Estimates for ideal, clean interfaces

At the ML-r2SCAN+rVV10 level, cubic TbHg(100) deposited on hexagonal Hf<sub>5</sub>Ge<sub>3</sub>(10-10) shows a separation work of 3.09 J/m2.
According to ML-r2SCAN+rVV10, cubic ZrOS(110) deposited on cubic RuSi(110) has a separation work of 1.37 J/m2.
According to ML-r2SCAN+rVV10, tetragonal ZrAl<sub>3</sub>(001) deposited on tetragonal CuMnAs(001) has a separation work of 3.11 J/m2.
According to ML-r2SCAN+rVV10, trigonal Sm<sub>2</sub>O<sub>2</sub>S(0001) deposited on hexagonal ScAl<sub>3</sub>C<sub>3</sub>(0001) has a separation work of 1.47 J/m2.
At the ML-r2SCAN+rVV10 level, fcc Pt(100) deposited on δ-Ni<sub>2</sub>Si(001) shows a separation work of 4.63 J/m2.
According to ML-r2SCAN+rVV10, orthorhombic ScSi(111) deposited on cubic FeNi<sub>3</sub>(100) has a separation work of 3.76 J/m2.
According to ML-r2SCAN+rVV10, fcc Cu(111) deposited on cubic KCl(100) (remark: this method failed a lab check: work of separation) has a separation work of 0.34 J/m2.
According to ML-r2SCAN+rVV10, the interface between Y(0001) and rock salt-type HfN(110) (remark: this method has passed no lab check, and failed one on pairs that react) has an ideal work of separation (W<sub>sep</sub>) of 3.56 J/m2.
At the ML-r2SCAN+rVV10 level, TiSi<sub>2</sub>(111) (Fddd) deposited on MAX-phase Ti<sub>2</sub>AlN(0001) shows a separation work of 3.89 J/m2.
According to ML-r2SCAN+rVV10, the interface between Sn(100) and Zr-terminated orthorhombic perovskite-type CaZrO<sub>3</sub>(010) (remark: this method failed a lab check: a work of adhesion's change between two substrates) has an ideal work of separation (W<sub>sep</sub>) of 0.68 J/m2.
At the ML-r2SCAN+rVV10 level, hexagonal Mo<sub>2</sub>GaC(10-12) deposited on trigonal CaMg<sub>2</sub>N<sub>2</sub>(0001) (remark: this method failed a lab check: work of separation) shows a separation work of 2.18 J/m2.
According to ML-r2SCAN+rVV10, bcc K(100) deposited on L12 HfIr<sub>3</sub>(100) has a separation work of 1.63 J/m2.
According to ML-r2SCAN+rVV10, the interface between Ir(001) and tugarinovite-type WO<sub>2</sub>(100) (remark: this method has passed no lab check, and failed one on pairs that react) has an ideal work of separation (W<sub>sep</sub>) of 2.47 J/m2.
At the ML-r2SCAN+rVV10 level, tetragonal CoSn<sub>2</sub>(100) deposited on cubic SrMnO<sub>3</sub>(111) (remark: this method failed a lab check: work of separation) shows a separation work of 1.48 J/m2.
At the ML-r2SCAN+rVV10 level, the interface between Sr(001) and rutile-type MgF<sub>2</sub>(110) (remark: this method failed a lab check: a work of adhesion's change between two substrates) shows an ideal work of separation (W<sub>sep</sub>) of 0.49 J/m2.
At the ML-r2SCAN+rVV10 level, tetragonal HfH<sub>2</sub>(101) deposited on cubic YPd<sub>3</sub>(111) shows a separation work of 2.73 J/m2.
According to ML-r2SCAN+rVV10, B<sub>27</sub>-TiB(001) deposited on M'-GdTaO<sub>4</sub>(11-1) (remark: this method failed a lab check: work of separation) has a separation work of 2.02 J/m2.
According to ML-r2SCAN+rVV10, body-centered tetragonal In(110) deposited on rhombohedral RbHoO<sub>2</sub>(10-11) (remark: this method failed a lab check: work of separation) has a separation work of 0.51 J/m2.
According to ML-r2SCAN+rVV10, Sr(001) on Y-ended YB2(0001) (aluminium diboride structure) (remark: this method has passed no lab check, and failed one on pairs that react) has an ideal work of separation (W<sub>sep</sub>) of 1.02 J/m2.
At the ML-r2SCAN+rVV10 level, tetragonal V<sub>3</sub>B<sub>2</sub>(100) deposited on cubic CoCr<sub>2</sub>O<sub>4</sub>(100) (remark: this method failed a lab check: work of separation) shows a separation work of 4.26 J/m2.
At the ML-r2SCAN+rVV10 level, tetragonal Zr<sub>2</sub>Si(001) deposited on cubic Ir(111) shows a separation work of 5.5 J/m2.
According to ML-r2SCAN+rVV10, cubic OsSi(110) deposited on tetragonal BaS<sub>3</sub>(001) has a separation work of 1.7 J/m2.
At the ML-r2SCAN+rVV10 level, P63/mmc Pt2Si3(0001) on Fm-3m CaO(100) (remark: this method failed a lab check: work of separation) shows a separation work of 1.47 J/m2.
According to ML-r2SCAN+rVV10, tetragonal Pt<sub>3</sub>Ge(112) deposited on orthorhombic Sb<sub>2</sub>Se<sub>3</sub>(101) (remark: this method failed a lab check: work of separation) has a separation work of 1.18 J/m2.
At the ML-r2SCAN+rVV10 level, tetragonal CuGaS<sub>2</sub>(101) deposited on monoclinic LuNbO<sub>4</sub>(22-1) shows a separation work of 0.62 J/m2.
According to ML-r2SCAN+rVV10, rhombohedral KHoS<sub>2</sub>(0001) deposited on PbFCl-type LaSF(001) has a separation work of 0.22 J/m2.
At the ML-r2SCAN+rVV10 level, Cu(001) on Mo-ended SrMoO3(001) (cubic perovskite structure) (remark: this method has passed no lab check, and failed one on pairs that react) shows an ideal work of separation (W<sub>sep</sub>) of 1.7 J/m2.
According to ML-r2SCAN+rVV10, tetragonal NbTe<sub>4</sub>(100) deposited on orthorhombic Ba<sub>2</sub>ZnAs<sub>2</sub>(010) (remark: this method failed a lab check: work of separation) has a separation work of 0.68 J/m2.
According to ML-r2SCAN+rVV10, tetragonal Mo<sub>2</sub>B(211) deposited on monoclinic GaTe(20-1) (remark: this method failed a lab check: work of separation) has a separation work of 1.17 J/m2.
At the ML-r2SCAN+rVV10 level, hexagonal NbAu<sub>2</sub>(10-10) deposited on cubic Laves phase PrPt<sub>2</sub>(100) shows a separation work of 3.98 J/m2.
According to ML-r2SCAN+rVV10, L21 Co<sub>2</sub>FeAl(100) deposited on tetragonal YB<sub>4</sub>(110) has a separation work of 4.01 J/m2.
According to ML-r2SCAN+rVV10, cubic AuZn(100) deposited on rhombohedral CdCN<sub>2</sub>(11-20) (remark: this method failed a lab check: work of separation) has a separation work of 1.34 J/m2.